Rough figures, taken from calculations and perturbed at random.

Our approximate r2SCAN estimate of the per-defect segregation energy for a Σ5 twist (100) grain boundary in Cu, second form, with its tight atom taken out, in a 2-fold cell is about -0.46 eV.
At the approximate PBE0 level, the (+/0) thermodynamic transition level above the valence band edge for a B substitutional on Si adjacent to the O vacancy in zircon-type HfSiO$_4$ is about 6.06 eV.
Note that the approximate r2SCAN+rVV10 with HSE06 band edges conduction band offset (BiClTe relative to In$_2$Se$_3$-oct) for monolayer BiClTe stacked on monolayer In2Se3-oct is about 0.8 eV.
The entry for C on S's site next to C on S's site in 2H-WS2 (P63/mmc) records the approximate HSE06 binding energy (positive = bound) for neutral defects as 0.83 eV.
The short answer is that the approximate HSE06 E$_{seg}$ (from bulk Si) for the O interstitial at the interface between Si$_{0.5}$Ge$_{0.5}$ and the Si(110) substrate (1.19·10¹⁴ at./cm²) (remark: the alloy is an ordered stand-in) is about -0.20 eV.
